Crystal, Space group, System, Functional, Remark, IP [eV]
LuAlO3(11-20) surface, P63/mmc, -, ML-DFT (r2SCAN), -, 5.9
Cu3Pd2PtO6(111) surface, Pmna, -, ML-DFT (r2SCAN), -, 5.4
Ca2SnO4(110) surface, Fd-3m, -, ML-DFT (r2SCAN), -, 4.6
Ge4Bi4P7NF4(011) surface, Ibam, -, ML-r2SCAN+rVV10, -, 5.4
Sr5Ag2O8, Immm, (011) surface, ML-DFT (r2SCAN), -, 4.6
Na2(NO2)(NO3), P21/m, (101)-oriented surface, ML-DFT (r2SCAN), -, 6.1
Rb8Al2O7, P21/c, (11-1) surface, ML-DFT (r2SCAN), -, 2.2
CdTa2O6(010) surface, Pmn21, -, ML-r2SCAN+rVV10, -, 7.3
Na2TiO3(221) surface, Cmc21, -, ML-DFT (r2SCAN), -, 5.1
Li2MgHfSe4, P2/m, (101) surface, ML-r2SCAN+D4, -, 5.4
Na2CeMnO4, R32, (10-11) surface, ML-r2SCAN+U, -, 3.3
RbGaSnTe4(010) surface, I222, -, ML-DFT (r2SCAN), -, 4.9
Ag2BeSiSe4(001) surface, I-42m, -, ML-r2SCAN+rVV10, -, 4.7
CsCI3(011) surface, P212121, -, ML-DFT (r2SCAN), -, 6.0
Al3VO6, R-3, (11-20) surface, ML-r2SCAN+U, -, 5.0
CsKCdF4(101) surface, I4mm, -, ML-DFT (r2SCAN), -, 6.1
MgIn2SiN4(110) surface, Pmn21, -, ML-DFT (r2SCAN), -, 4.9
Li4NH, I41/a, (112) surface, ML-DFT (r2SCAN), -, 3.0
Ba7Na2Ir9PdF54(12-2) surface, P1, -, ML-DFT (r2SCAN), -, 6.6
MgAcAlTiO6(211) surface, P4/nmm, -, ML-DFT (r2SCAN), -, 6.3
Ca4Nb2Mo2O13(001) surface, P21/m, -, ML-r2SCAN+U, -, 3.7
GeS2, I-42d, (110) surface, ML-DFT (r2SCAN), -, 6.4
BaRu(BO3)2(01-12) surface, R-3c, -, ML-DFT (r2SCAN), -, 4.6
SnPr2Se4(112) surface, I-42d, -, ML-DFT (r2SCAN), 4f levels left out, 5.0